# Estimates from a network trained on simulations for known or invented materials (not simulated directly)

Formula; Theory; Remark; eWF [eV]
crystalline WZrN2 deposited on a-ZrO2; ML-r2SCAN; "a learned potential made the glass; this method failed a lab check"; 4.16
AlZr deposited on a-Al2O3, interfacial oxygen 2 nm⁻²; ML-r2SCAN; "a learned potential made the glass; this method failed a lab check"; 3.74
crystalline Mo3AlN4 deposited on a-HfO2, interfacial oxygen 2 nm⁻²; ML-r2SCAN; "a learned potential made the glass; this method failed a lab check"; 4.26
crystalline NbVC2 on amorphous ZrO2 with 4.5 O/nm² between them; ML-r2SCAN; "a learned potential made the glass; this method failed a lab check"; 3.83
largely disordered AlCa deposited on a-SiO2; ML-r2SCAN; "a learned potential made the glass; this method failed a lab check"; 2.93
Lu3Hf deposited on a-ZrO2, interfacial oxygen 2 nm⁻²; ML-r2SCAN; "a learned potential made the glass; this method failed a lab check"; 3.52
La3Au on amorphous ZrO2; ML-r2SCAN; "a learned potential made the glass; this method failed a lab check"; 3.57